Task: estimate the ML-r²SCAN+U+rVV10 result for the (01-12) facet of As3MoO6 [No. 146].
Answer: surface formation energy 0.4 J/m^2